A fitted model's guesses for known or invented materials (not simulated directly):

ML-r²SCAN with HSE06 band edges run on triclinic CaAl₂Se₂O₈ (P1̄, no. 2), lithium incorporated on the calcium sublattice (remark: further charges may be stable) finished: E(0/1−) - E_VBM = 1.65 eV
ML-HSE run on Pd4Al3 (R-3) finished: predicted band gap Eg = 0.00 eV
ML-r²SCAN+U and HSE06 run on hexagonal CoHClO (P6/mmm, no. 191) finished: εs = 6.7
ML-r²SCAN+rVV10 with HSE06 band edges run on Cu3NbTe4 (P-43m), N on Te's site, in the growth that favours it most (remark: further charges may be stable) finished: energy of defect formation with the Fermi level at the gap centre = 2.19 eV
ML-r²SCAN run on hexagonal Rb₂SnSi₃O₉ (P6₃/m, no. 176), for T = 300 K finished: phonon thermal conductivity of the isotopically pure crystal = 2.43 W/m·K
ML-r²SCAN run on monoclinic lanthanum sulfide (La₂S₃) (P2₁/m, no. 11), neutral vacant sulfur site, S-rich limit finished: formation energy = 3.74 eV
ML-r²SCAN run on monoclinic Ag₂B₂TeS₃(301̄) surface (C2, no. 5), from the bulk band edges finished: ionization potential = 5.48 eV
ML-r²SCAN run on Mg2Sb2O7 (Fd-3m), at 300 K finished: phonon thermal conductivity of the isotopically pure crystal = 5.5 W/m·K
ML-HSE run on orthorhombic rubidium neodymium oxide (Rb₅NdO₄) (Pbca, no. 61) finished: high-frequency dielectric constant = 2.80
ML-r²SCAN run on tetragonal intermetallic Nb₂Ag (I4/mmm, no. 139) finished: resistivity ρ at 300 K = 17.0 μΩ-cm
an ML model of a dielectric-dependent hybrid+SOC run on NaTa₀.₂₅Sb₀.₇₅O₃/CaHfO₃ heterostructure on PrScO₃(001) (remark: this method failed a lab check) finished: conduction band offset Ec(CaHfO₃) − Ec(NaTa₀.₂₅Sb₀.₇₅O₃) = 3.20 eV
ML-r²SCAN with HSE06 band edges run on BaAl₂Ge₂O₈ feldspar, iron incorporated on the germanium sublattice (remark: further charges may be stable) finished: E(0/1−) - E_VBM = 3.13 eV
ML-r²SCAN run on cubic intermetallic Pd₇Ir (Fm3̄m, no. 225) finished: bulk modulus B0 = 203 GPa
ML-r²SCAN+U run on Cs13Fe17O32 (Pmmn) finished: bulk modulus B0 = 49.2 GPa
ML-HSE run on Pt2GaIn (P4/mmm) finished: predicted band gap Eg = 0.00 eV
ML-HSE06+SOC run on InGaAs (56.25% In)/GaAsP (6.25% P) heterostructure on GaSb(110) (remark: this method failed a lab check) finished: conduction band offset Ec(GaAs₀.₉₃₇₅P₀.₀₆₂₅) − Ec(In₀.₅₆₂₅Ga₀.₄₃₇₅As) = 0.03 eV